Estimates, from a fitted model

Columns: ML-estimated stiffness coefficient C11 [GPa]; ML-estimated ΔH_f [eV atom⁻¹]; ML-estimated thermal conductivity [W/(m K)]; ML-estimated volume per atom V₀ [Å³]; ML-estimated Debye characteristic temperature [K]
CaGeH6: 68 -0.04 2.92 9.93 422
LiRhH: 170 -0.29 50 9.45 427
La0.8Ce1.2B2.949: 220 -0.59 20.0 15.49 406
Nb0.3Mo0.7: 380 -0.07 101 16.29 399
Nb6.13Ni6.87 (R-3m): 310 -0.24 14.4 14.07 380
NaYb3Co9Au2: 170 -0.21 11.5 15.19 256
NdRu4Ga12 (Im-3): 200 -0.43 5.8 16.69 329
LaSb12Ir4: 190 -0.47 3.13 24.1 255